| Crystal | Symmetry | Case | Theory | Lattice component of thermal conductivity (κl) [W/(m K)] |
|---|---|---|---|---|
| Al3InAs4Se16 | Pnnn | at 300 K | ML-r²SCAN+rVV10 | 0.7 |
| HoSbSe3 | P21/m | at 300 K | ML-r²SCAN+rVV10 | 3.0 |
| K3GeSe3 | C2/m, No. 12 | at T = 300 K | ML-r²SCAN+rVV10 | 0.6 |
| HgSi2O5 | P-1 | at 300 K | ML-DFT (r2SCAN) | 2.8 |
| Ni3(AsO4)2 | P21/c, No. 14 | at T = 300 K | ML-r²SCAN+U | 10 |
| LiErW2O8 | P2/c, No. 13 | at T = 300 K | ML-DFT (r2SCAN) | 1.8 |
| Ca2AuF6 | Cmce | at 300 K | ML-DFT (r2SCAN) | 3.3 |
| In2Ga3S6 | C2, No. 5 | at T = 300 K | ML-r²SCAN+rVV10 | 1.4 |